Machine-learning estimates for real and hypothetical materials

| Crystal | Space group | Case | Method | Remark | Result |
|---|---|---|---|---|---|
| a-Sc0.9Ge0.1O1.55/InAs heterojunction | - | - | ML-r2SCAN with hybrid band edges | a learned potential made the glass; this method failed a lab check | conduction band offset (CBO, barrier for electrons) 3.36 eV |
| Ag2Pd8Sb | C2/m, no. 12 | (51-1) facet | an ML model of the study of adsorption in HSE06 (starting from r2SCAN's structures) | - | sulfur adsorption energy calculated with the HSE06 hybrid functional -1.40 eV |
| AsBiCa2CoFeNi10 | Cmm2, no. 35 | (001) facet | ML-RPBE | - | adsorption energy of CH3 calculated with the RPBE functional 0.57 eV |
| GaSb(100) contacted by La2Ni3 | - | - | ML-r2SCAN with HSE06 band edges | this method failed a lab check | Ec − EF at the interface 0.08 eV |
| KBaPaS4 | C2 | - | ML-r2SCAN+rVV10 | - | predicted energy band gap 1.80 eV |
| ML PdSe2 contacted by In(001) | - | - | ML-r2SCAN+rVV10 with HSE06 band edges | this method failed a lab check | Ec − EF at the interface 0.65 eV |
| Sb2CO3 | C2/m | - | ML-r2SCAN and r2SCAN+rVV10 | - | static dielectric constant 11.2 |
| MgS/AlAsP (P fraction 0.25) on a (001) InP substrate | - | - | ML-HSE06 + SOC | this method failed a lab check | conduction band discontinuity ΔEc (positive if higher in the second layer) -0.52 eV |
| MgZnTe2 | Cm | Te on Zn's site | ML-DFT-HSE06 | further charges may be stable | charge-state transition level (+1/0) referenced to the VBM 0.63 eV |
| ordered Ga0.75Al0.25N | Pm, no. 6 | vacancy on the nitrogen sublattice (V_N) | ML-r2SCAN with HSE06 band edges | further charges may be stable | charge-state transition level (0/-1) referenced to the VBM 3.53 eV |
| LuO9SbV2 | P-1, no. 2 | lutetium vacancy (v_Lu) diffusion, ion charge: 3, path: the easiest | ML-r2SCAN on a learned potential's paths | - | migration energy 2.74 eV |
| magnesium tin nitride (MgSnN2) | Fd-3m, no. 227 | substitutional antimony impurity at the tin site (Sb_Sn) | an ML model of the study of a defect (r2SCAN+rVV10, against HSE06's band edges, with one trapped carrier's self-interaction removed) | further charges may be stable | defect formation energy (DFE) with EF at the center of the band gap, under defect-favoring growth conditions 0.07 eV |